Surrogate-model predictions

Q: What does ML-predicted HSE06 give for the K_i-O_i complex in cubic diamond (C)?
A: The neutral binding energy is 0.98 eV.

Q: What does surrogate HSE06 give for the Ag_Zn-Fe_Zn complex in wurtzite ZnO?
A: The binding energy (positive if they attract) (Ag_Zn(-1) + Fe_Zn(+1) → Ag_Zn–Fe_Zn(0)) is 0.66 eV.

Q: What does estimated HSE06 give for Sc substituting for Cd as a nearest neighbour of Ag on the Cd sublattice in zinc-blende CdTe?
A: The binding energy at E_F = mid-gap is 0.3 eV.

Q: What does estimated HSE06 give for In on the Ga sublattice directly beside the Ta-on-Ga substitution in wurtzite GaN?
A: The association energy for In_Ga(0) + Ta_Ga(+1) → In_Ga–Ta_Ga(+1) is 0.11 eV.

Q: What does surrogate HSE06 give for interstitial Na beside Sb replacing a Si atom in SiGe, ordered as zinc blende (the real alloy is random)?
A: The binding energy of the +2 complex is -0.28 eV.

Q: What does ML-HSE06 give for a complex of a W atom occupying an In site and a Be interstitial in InGaZnO4 in P2/m (an ordered alloy)?
A: The binding energy (positive if they attract) (W_In(+1) + Be_i(+2) + e⁻ → W_In–Be_i(+2)) is -0.32 eV.

Task: estimate the ML-estimated HSE06 result for Sn on Hf's site next to interstitial Hf in HfO2 in Pca21.
Answer: neutral binding energy 1.7 eV

Q: What does surrogate HSE06 give for a complex of a vacancy on the As site and interstitial Mn in cubic BAs in F-43m?
A: The energy lowering upon pairing, v_As(-1) + Mn_i(0) → v_As–Mn_i(-1) is 2.41 eV.

Q: What does ML-predicted HSE06 give for the H_i-O_i complex in In0.5Ga0.5As, with In and Ga in alternate (001) planes (the real alloy is mostly random)?
A: The defect-pair binding energy for H_i(+1) + O_i(0) → H_i–O_i(+1) is 0.37 eV.

Task: estimate the surrogate HSE06 result for Mg on Al's site next to Mg on Al's site in θ-Al2O3.
Answer: binding energy of the neutral pair 0.42 eV

Task: estimate the ML-predicted HSE06 result for a nearest-neighbor pair of Re at a Sn site and a F_O substitution in litharge-type SnO.
Answer: fixed-charge binding energy for F_O(+1) + Re_Sn(+1) → F_O–Re_Sn(+2) -0.22 eV

Q: What does surrogate HSE06 give for the nearest-neighbour pair of a single C atom replacing Ge and the S-on-O substitution in quartz-type GeO2?
A: The binding energy (positive if they attract) (C_Ge(0) + S_O(+1) → C_Ge–S_O(+1)) is 1.38 eV.

Task: estimate the estimated HSE06 result for the 1NN complex of the O monovacancy with the I_O substitutional defect in baddeleyite (ZrO2).
Answer: binding energy (positive if they attract) (I_O(+3) + v_O(+2) → I_O–v_O(+5)) 0.1 eV

Q: What does surrogate HSE06 give for the Be_Si-Mg_Hf pair in hafnon, HfSiO4?
A: The binding energy, neutral complex from neutral partners is 1.24 eV.

Q: What does ML-HSE06 give for one In atom in place of a host Ge atom as a nearest neighbour of the Hf_Ge substitutional defect in diamond-cubic Ge in Fd-3m?
A: The binding energy for E_F pinned at mid-gap is -0.07 eV.

Task: estimate the ML-estimated HSE06 result for the Zr_Zn-C_i complex in zinc-blende ZnS.
Answer: binding energy (Fermi level at mid-gap) 0.91 eV

Q: What does ML-predicted HSE06 give for a Co atom at an interstitial site beside Al at a Hf site in Hf0.5Zr0.5O2 in hafnia's polar orthorhombic form, with Hf and Zr in alternate (001) planes?
A: The binding energy of the complex formed via Al_Hf(-1) + Co_i(+1) → Al_Hf–Co_i(0) is 0.79 eV.

Q: What does ML-HSE06 give for S on O's site next to Si on In's site in bixbyite In2O3 in Ia-3?
A: The association energy for S_O(0) + Si_In(+1) → S_O–Si_In(+1) is 0.58 eV.

Task: estimate the surrogate HSE06 result for a complex of F substituting for C and F at a C site in 4H-SiC.
Answer: reaction energy gain for F_C(-1) + F_C(0) → F_C–F_C(-1) 2.27 eV

Task: estimate the ML-predicted HSE06 result for a nearest-neighbor pair of a Na atom at an interstitial site and a Mn interstitial in silicon.
Answer: charge-conserving binding energy for Mn_i(+1) + Na_i(+1) → Mn_i–Na_i(+2) -0.05 eV

Task: estimate the ML-HSE06 result for the Al_Mg-Mg_i complex in MgO in Fm-3m.
Answer: binding energy (positive if they attract) (between neutral defects) 0.71 eV

Task: estimate the ML-HSE06 result for the Sr_Cu-Be_i pair in Cu2O in Pn-3m.
Answer: binding energy, neutral complex from neutral partners 0.53 eV

Q: What does ML-estimated HSE06 give for a single Si atom replacing Al and the P_Al substitutional defect on neighbouring sites in wurtzite AlN in P63mc?
A: The association energy for P_Al(+2) + Si_Al(+1) → P_Al–Si_Al(+3) is -1.13 eV.

Q: What does ML-estimated HSE06 give for a complex of tellurium substituting for oxygen and a nitrogen atom at an interstitial site in rutile SnO2?
A: The energy lowering upon pairing, Te_O(+2) + N_i(+2) → Te_O–N_i(+4) is -0.36 eV.

Q: What does estimated HSE06 give for a complex of S substituting for O and a F_i interstitial in anatase TiO2 in I41/amd?
A: The defect-pair binding energy for S_O(+4) + F_i(-1) → S_O–F_i(+3) is 1.01 eV.

Q: What does surrogate HSE06 give for a H_i interstitial beside cadmium in place of one gallium atom in β-Ga2O3?
A: The binding energy (positive if they attract) (between neutral defects) is 3.96 eV.

Q: What does surrogate HSE06 give for Ca at a Si site paired with a K interstitial in orthorhombic Si2N2O?
A: The equilibrium binding energy at mid-gap is 2.13 eV.

Q: What does estimated HSE06 give for Re substituting for W and Mg on the W sublattice side by side in bulk 2H-WS2?
A: The complex binding energy for total charge -2 is 1.52 eV.

Task: estimate the estimated hybrid DFT (HSE06) result for Zr on Si's site next to interstitial vanadium (V, which isn't a vacancy) in α-quartz SiO2 in P3221.
Answer: association energy (n-type limit, EF = Ec, energy cost of separating the pair) 0.83 eV

Q: What does estimated HSE06 give for B on In's site next to interstitial Na in zinc-blende InP in F-43m?
A: The binding energy with pair and constituents neutral is 0.01 eV.

Task: estimate the ML-predicted HSE06 result for one Na atom in place of a host Si atom in the first coordination shell of one S atom in place of a host N atom in β-Si3N4.
Answer: binding energy (positive if they attract) (between neutral defects) 5.8 eV